Estimates, from a fitted model

Columns: ML-estimated thermal conductivity [W/(cm K)]; ML-estimated heat of formation [eV/atom]; ML-estimated bulk modulus B [GPa]
Sn$_2$Ga$_3$SrBa$_9$As$_{11}$ | 0.0075 -1.1 38.7
Y$_{0.08}$La$_{1.92}$C$_{2.949}$ | 0.0284 -0.35 91
Tl$_2$HCl$_3$ (R$\bar{3}$, rhombohedral) | 0.00377 -0.9 16.1
Ho2Rh7 | 0.246 -0.51 177
Bi$_2$Mn$_3$N$_6$ | 0.067 0.06 94
CrLu$_3$P$_4$S$_{15}$ | 0.0178 -1.0 33.3
Mn$_{0.2}$Ni$_{0.8}$SbSe | 0.0433 -0.38 87
AgRbSe | 0.0088 -0.79 28.1